ML-r2SCAN predicts that Ag4GaIn2 (P3m1, trigonal) has a universal anisotropy index of 1.13.
ML-r2SCAN gives Ga8MoTi2 (C2/m, monoclinic) a universal anisotropy index of 0.41.
ML-r2SCAN+rVV10 predicts that Ba2Cu2Ga2Pt3Te2 (P-6m2, hexagonal) has a universal anisotropy index of 0.75.
ML-r2SCAN predicts that SnTi5Zn2 (I4/mmm, tetragonal) has a universal anisotropy index of 1.43.
ML-r2SCAN+U gives AgFeO8S2 (C2/m, monoclinic) a universal anisotropy index of 2.19.
ML-r2SCAN gives Ca2MgRh2 (P4/mbm, tetragonal) a universal anisotropy index of 0.45.
ML-r2SCAN gives CaO8S2Sr (R-3, rhombohedral) a universal anisotropy index of 0.87.
ML-r2SCAN predicts that Hf3S4Se3Y6 (Pmm2, orthorhombic) has a universal anisotropy index of 0.58.
ML-r2SCAN+rVV10 predicts that In2S3SeY2 (P3m1, trigonal) has a universal anisotropy index of 0.34.
ML-r2SCAN predicts that Mn3Fe20P3Pd3Rh (Amm2) has a universal anisotropy index of 0.69.
ML-r2SCAN gives S6ScTa6Te2 (Pnma, orthorhombic) a universal anisotropy index of 0.44.
ML-r2SCAN predicts that Ag3Au8CaInSr3 (R3m, rhombohedral) has a universal anisotropy index of 0.70.
ML-r2SCAN gives O5V2 (Cmcm, orthorhombic) a universal anisotropy index of 3.6.
ML-r2SCAN gives LiNbO6Sr3 (R-3c, rhombohedral) a universal anisotropy index of 0.219.
ML-r2SCAN gives CrMn9N10NbTi3 (Cmmm, orthorhombic) a universal anisotropy index of 0.115.
ML-r2SCAN predicts that AgHf2Mn (P4/mmm, tetragonal) has a universal anisotropy index of 0.46.
ML-r2SCAN gives F6N3O9Sb2Tl3 (C2/c, monoclinic) a universal anisotropy index of 1.06.
ML-r2SCAN+rVV10 gives BiCl3 (P63/m, hexagonal) a universal anisotropy index of 0.63.
ML-r2SCAN predicts that AgAuMg3RhY3 (P-6, hexagonal) has a universal anisotropy index of 0.79.
ML-r2SCAN predicts that Cu3PbS2Sc2Te5 (C2/m, monoclinic) has a universal anisotropy index of 1.12.
ML-r2SCAN predicts that AuPdSn (P4/nmm, tetragonal) has a universal anisotropy index of 2.73.
ML-r2SCAN predicts that Ba4Ga3Ir (Pmm2, orthorhombic) has a universal anisotropy index of 1.58.
ML-r2SCAN predicts that CaInPt2Si (P4/nmm, tetragonal) has a universal anisotropy index of 1.48.
ML-r2SCAN predicts that Ba4Mg3 (I4/mmm, tetragonal) has a universal anisotropy index of 0.82.
ML-r2SCAN predicts that CaGePt2Zn2 (R3, rhombohedral) has a universal anisotropy index of 1.17.
ML-r2SCAN predicts that In22Rh2Sc14VZn14 (P63/mmc, hexagonal) has a universal anisotropy index of 0.152.
ML-r2SCAN predicts that C2HfSc3Sn2Zr (P4/nmm, tetragonal) has a universal anisotropy index of 0.133.
ML-r2SCAN+rVV10 predicts that AsLa6Sb2Te3 (C2/m, monoclinic) has a universal anisotropy index of 2.14.
ML-r2SCAN gives Cu4Y5Zn (P4/mmm, tetragonal) a universal anisotropy index of 0.034.
ML-r2SCAN gives Ta12GeSbTe2 (Pm-3) a universal anisotropy index of 0.35.
ML-r2SCAN gives Ag4IrMgSr2 (Amm2, orthorhombic) a universal anisotropy index of 0.82.
ML-r2SCAN predicts that Tm5ZnSc3 (P-421m) has a universal anisotropy index of 0.252.